Estimates for ideal, clean interfaces

| formula | method | remark | work of separation [J/m^2] |
|---|---|---|---|
| Fddd RuGa₂(010)/P3̄m1 MgI₂(0001) stack | ML-predicted r2SCAN+rVV10 | - | 0.27 |
| Pnnm CaBr₂(010)/P4/nmm BaHI(001) stack | ML-predicted r2SCAN+rVV10 | - | 0.16 |
| TiSi(110) (FeB type)–Sc(0001) interface | ML-predicted r2SCAN+rVV10 | this method has passed no lab check, and failed one on pairs that react | 2.91 |
| Fm3̄m Ag(111)/P6/mmm ThNi₂(101̄0) stack | ML-predicted r2SCAN+rVV10 | - | 2.48 |
| P4/mbm Hf₃Ge₂(100)/R3̄c ZnCO₃(101̄4) stack | ML-predicted r2SCAN+rVV10 | this method failed a lab check: work of separation | 1.47 |
| Fm3̄m TbTe(100)/Pnnm CaBr₂(010) stack | ML-predicted r2SCAN+rVV10 | this method failed a lab check: work of separation | 0.43 |
| P3̄m1 Sc₂C(011̄1)/Ccce AuSn₄(110) stack | ML-predicted r2SCAN+rVV10 | - | 1.91 |
| P42/mnm SnO2(110) on Cmcm SnSe(010) | ML-predicted r2SCAN+rVV10 | - | 0.8 |
| Zn(0001) on TiSi2(111) (C54 structure) | ML-predicted r2SCAN+rVV10 | this method has passed no lab check, and failed one on pairs that react | 1.41 |
| P6₃/mmc Ti(101̄0)/I4₁/amd YPO₄(100) stack | ML-predicted r2SCAN+rVV10 | this method failed a lab check: work of separation | 1.58 |
| Pm3̄m Pd₃Sn(100)/R3̄m RbYS₂(112̄0) stack | ML-predicted r2SCAN+rVV10 | this method failed a lab check: work of separation | 1.37 |
| P6₃/mmc V₂AlC(0001)/Fm3̄m KF(100) stack | ML-predicted r2SCAN+rVV10 | this method failed a lab check: work of separation | 0.39 |
| Pnma Cr₃C₂(001)/Pnma Ru₄Si₃(001) stack | ML-predicted r2SCAN+rVV10 | - | 4.96 |
| Fd3̄m LaRh₂(110)/I4/mmm TiGa₃(001) stack | ML-predicted r2SCAN+rVV10 | - | 3.38 |
| P4₂/mnm CoGa₃(111)/P6₃/mmc WB₂(0001) stack | ML-predicted r2SCAN+rVV10 | - | 4.12 |
| P4̄2m AgIn₅Se₈(001)/Fm3̄m LaP(100) stack | ML-predicted r2SCAN+rVV10 | - | 0.79 |
| F4̄3m GaN(110)/P6₃/mmc MoSe₂(0001) stack | ML-predicted r2SCAN+rVV10 | - | 0.38 |
| Cu(111) on NiSi(210) (MnP structure) | ML-predicted r2SCAN+rVV10 | this method has passed no lab check, and failed one on pairs that react | 3.12 |
| P-6m2 NbN(10-12) on P-3m1 MgI2(0001) | ML-predicted r2SCAN+rVV10 | this method failed a lab check: work of separation | 0.47 |
| Pnma Pd₃B(010)/Fm3̄m KH(110) stack | ML-predicted r2SCAN+rVV10 | this method failed a lab check: work of separation | 1.47 |
| Fm3̄m ZrN(100)/P6₃22 Ni₃N(0001) stack | ML-predicted r2SCAN+rVV10 | - | 3.25 |
| Pm-3m ZrRu(100) on P21/m ZrS3(001) | ML-predicted r2SCAN+rVV10 | this method failed a lab check: work of separation | 3.69 |
| I4/mcm CoSn₂(101)/Pm3̄m NdCd(110) stack | ML-predicted r2SCAN+rVV10 | - | 1.9 |
| P6/mmm HfB₂(101̄1)/P3̄1c Ti₆O(0001) stack | ML-predicted r2SCAN+rVV10 | - | 4.66 |
| I4₁md NbAs(001)/I4/mcm Nb₅Si₃(110) stack | ML-predicted r2SCAN+rVV10 | - | 5.13 |
| I4/mcm W2B(001) on P63/mmc AuSn(10-10) | ML-predicted r2SCAN+rVV10 | - | 3.14 |
| Mo(110) on InTaO4(−111) (wolframite structure) | ML-predicted r2SCAN+rVV10 | this method failed a lab check: a work of adhesion's change between two substrates | 2.04 |
| P6/mmm LaCu₂(101̄1)/Pm3̄m AuZn(100) stack | ML-predicted r2SCAN+rVV10 | - | 2.49 |
| Fm-3m HgF2(110) on Pnma CaZrO3(100) | ML-predicted r2SCAN+rVV10 | - | 2.32 |
| I41/amd YVO4(100) on P42/nmc HfO2(101) | ML-predicted r2SCAN+rVV10 | - | 1.38 |
| TaN(001) (rock salt structure)–CuAu(101) interface | ML-predicted r2SCAN+rVV10 | this method has passed no lab check, and failed one on pairs that react | 2.21 |
| Pnma Ba₃GeO(010)/P6₃mc ZnO(112̄0) stack | ML-predicted r2SCAN+rVV10 | - | 1.13 |